Estimates, from a fitted model

ML-estimated volume per atom [Å³]:
B3Ce5 is 21.6
Cl3CoH4KO2 is 15.13
ordered Cs0.5Na0.5HTiO2 is 13.25
Sr0.8Y0.2I2.15 is 42.2
As4Ga3Ho is 23.1
Fe4Cd11(AsCl4)4 is 24.9
Cu1.2Zn0.8O2 [C2/m] is 10.79
C3CaO10Sb2 is 13.34
CaNSi2 is 16.69
AgAuC3F4I5 is 25.9
Ag2ClFeO3 is 14.86
Si2SmTl2 is 23.5
PCdBiO5 is 13.52
Au2Rh3Zr is 15.74
CaKO2 is 16.01
Sr3P6N7.9B0.1O6 is 12.15
BiEu is 34.8
Cl18Cs3Gd3Na3Tb is 29.3
Hf0.03Tl0.97 is 28.1
Ti4.992Si2.416Al0.5624In0.0296 is 15.70
Dy3O7Ru [C222_1, orthorhombic] is 12.73
B2CePd3 is 14.09
Na2Zn3Ge4O12 is 13.30
BaF9Fe2K is 14.55
Ba2DyO6Os is 14.63
Au3GaRb2 is 27.4
TaZrAlO6 is 11.02
Cl2Cr3Cs2F6 is 19.28
Li2O6PS6 [Ia-3, cubic] is 17.65
Na2Mg(SO4)2·2H2O is 10.22
GaY2 is 26.3
Ba2FeTe0.2W0.8O6 is 13.63